glassy Ti0.65Sr0.15Hf0.14Ta0.06O1.88; ML-r2SCAN with HSE06's shift (remark: a learned potential made the glass; this method failed a lab check); estimated Tauc gap 4.22 eV
amorphous Zr65Ba35 oxynitride with 17% N; ML-r2SCAN with HSE06's shift (remark: a learned potential made the glass; this method failed a lab check); estimated Tauc gap 3.73 eV
glassy Bi0.85P0.08La0.07O1.58; ML-r2SCAN with HSE06's shift (remark: a learned potential made the glass; this method failed a lab check); estimated Tauc gap 3.17 eV
glassy Se0.36Te0.33Ge0.24Sb0.07; ML-r2SCAN with HSE06's shift (remark: a learned potential made the glass; this method failed a lab check); estimated Tauc gap 0.96 eV